- Mg2 P2 Zn1 in P3m1, Li on the Mg site: ML-r²SCAN with HSE06 band edges (remark: further charges may be stable) acceptor ionization energy (0/−) 0.00 eV
- B16 Mg3 N18 S1 in P3c1, antisite N on the S sublattice: ML-DFT-HSE06 (remark: further charges may be stable) acceptor ionization energy (0/−) 0.81 eV